{"formula": "AlN (0001) with a ZrGa overlayer", "xc": "ML-r²SCAN with HSE06 band edges", "remark": "this method failed a lab check", "electron barrier height [eV]": 2.29}
{"formula": "H-terminated diamond (111) with an Ir2Si overlayer", "xc": "ML-r²SCAN with HSE06 band edges", "remark": "this method failed a lab check", "electron barrier height [eV]": 4.78}